Estimates from a network trained on simulations for materials that may not exist:

Crystal  Method  Remark  W_sep [J m⁻²]
Pm-3m LaZn(111) on 4H SiC(0001)A  ML-r2SCAN+rVV10  this method failed a lab check  3.7
LaSe(100) on a ThOSe(001) substrate, coincidence cell 2  ML-r2SCAN+rVV10  this method failed a lab check  1.0
TiN(100) on a Bi₂OS₂(001) substrate  ML-r2SCAN+rVV10  this method failed a lab check  0.8
Ba₂HfS₄(001) on an Au(111) substrate  ML-r2SCAN+rVV10  this method failed a lab check  0.9
P4/nmm LaSF(101) on I4/mcm BaTe2(112)  ML-r2SCAN+rVV10  this method failed a lab check  0.8
ZnTe(110) on an AgAlTe₂(101) substrate, coincidence cell 2  ML-r2SCAN+rVV10  this method failed a lab check  0.3
SnO₂(100) on a NaTlO₂(101̄4) substrate  ML-r2SCAN+rVV10  this method failed a lab check  0.9
CsBr(110) on a CuGaS₂(101) substrate  ML-r2SCAN+rVV10  this method failed a lab check  0.4
In(101) on a BaO(100) substrate, coincidence cell 2  ML-r2SCAN+rVV10  this method failed a lab check  0.7
cubic GeTe(111) on a Ba₄Ta₂O₉(0001) substrate  ML-r2SCAN+rVV10  this method failed a lab check  0.8
Zr(0001) on a Pt(100) substrate  ML-r2SCAN+rVV10  this method failed a lab check  6.4
R-3m CdCN2(01-12) on P4mm BaTiO3(100)  ML-r2SCAN+rVV10  this method failed a lab check  1.1
Pm-3m HfRu(100) on P4/nmm SrTiN2(001)  ML-r2SCAN+rVV10  this method failed a lab check  2.0
Cmcm Ta3N5(001) on C2/m Ga2O3(100)  ML-r2SCAN+rVV10  this method failed a lab check  1.4
cubic GeTe(100) on a La₂Zr₂O₇(110) substrate  ML-r2SCAN+rVV10  this method failed a lab check  0.5
Bi₄O₇(100) on a rhombohedral GeTe(112̄0) substrate  ML-r2SCAN+rVV10  this method failed a lab check  0.7